Formula & Space group & System & Method & Migration barrier [eV] \\
\hline
BaAg2IrF8 & P2/m & Ba migration by the vacancy mechanism, charge: 2, path: the easiest & ML-r2SCAN on a learned potential's paths & 1.28 \\